Neural-network predictions for real and hypothetical materials.

1. (110) orthorhombic MnTiO4 surface [Pmn21]: ML-r2SCAN+U ionization potential 7.7 eV
2. Cu(111)/ZrSi2(001) (C49 structure): ML-r2SCAN+rVV10 (remark: this method failed a lab check) work of separation 2.9 J/m²
3. BiHfTaO6 [P-31c]: ML-r²SCAN static dielectric constant 71
4. Cd3MgO4 [P-43m]: ML-HSE06 electronic permittivity 4.0